Estimates, from a fitted model

# ML-estimated static permittivity
ordered Ca$_{0.75}$Sr$_{0.25}$O 13
La$_{2}$TiHgO$_{6}$ 34
TbScSi3Se9 11
CaMg$_{2}$P$_{2}$ 13
Na$_{0.1}$Ag$_{0.9}$Cl 10
TaTlSi$_{3}$O$_{9}$ 10
Li$_{6}$TbLu$_{4}$B$_{3}$O$_{15}$ 12
Ti$_{2}$N$_{2}$O 43